Estimated by a model fitted to DFT

Formula; Functional; Remark; Work of separation [J/m²]
hexagonal LaCu₂(101̄0) grown on rhombohedral NaRhO₂(101̄4); surrogate r²SCAN+rVV10; this method failed a lab check: work of separation; 2.6
hexagonal CuS(0001) grown on rhombohedral Zr₃O(0001); surrogate r²SCAN+rVV10; -; 4.78
P63/mmc Ti(10-10) on P21/m TaSe3(10-1); surrogate r²SCAN+rVV10; -; 2.65
tetragonal TaO₂(100) grown on tetragonal WSi₂(001); surrogate r²SCAN+rVV10; -; 1.63